compound  symmetry  system  theory  remark  result
fluorite calcium difluoride  -  Pr dopant on a Ca site (Pr_Ca)  ML-r2SCAN with HSE06 band edges  further charges may be stable; 4f levels left out  (+1/0) charge transition level above the VBM 8.25 eV
KNpV2O8  C2/m  -  ML-DD-r2SCANH with spin-orbit coupling  -  predicted energy band gap 3.57 eV
iron aluminum selenide Fe₂Al₂Se₅  Cm, no. 8  neutral Al vacancy defect (Vac_Al), under aluminum-rich conditions  ML-r2SCAN+rVV10  -  formation energy E_f 1.80 eV
amorphous SiO₂/HfO₂ interface modified by an oxide layer of 50 at.% Cs and 50 at.% Ta on a cation basis  -  -  ML-DFT (r2SCAN)  a learned potential made the glass; this method failed a lab check; the HfO2 is largely crystalline  Vth change -1.194 V
La₂CoSiO₆  Pna2₁, no. 33  -  ML-r2SCAN+U  -  bulk modulus B 122 GPa
Sc-Pd-Au compound ScPd₉Au₂  P4/mmm, no. 123  -  ML-DFT (r2SCAN)  -  Drude plasma energy ħΩ_p 4.36 eV
fcc elemental rhodium  -  dilute Ag dopant  ML-DFT (r2SCAN)  -  E_sol relative to the pure solute element 1.13 eV
Mn₃TlAg₃P₅Br₅  P2₁, no. 4  -  ML-r2SCAN+U+rVV10  -  enthalpy of formation -0.56 eV atom⁻¹
EuHg2Pd6Au  C2/m  -  ML-PBEsol + SOC  -  bulk resistivity at room temperature 19.5 uOhm cm
AuSn3Te2  I4/mmm  (101) surface  ML-DFT (r2SCAN)  -  surface formation energy 0.31 J/m^2
Sr-Ca-La-Pt compound SrCa₂LaPt  P4/mmm, no. 123  neutral Sr vacancy defect (Vac_Sr), under strontium-rich conditions  ML-DFT (r2SCAN)  -  formation energy E_f 1.19 eV
Bi3RuO6  R-3  -  ML-r2SCAN, quasi-harmonic to first order  -  r2SCAN-calculated average linear thermal expansivity at T = 300 K 9.0 10⁻⁶/K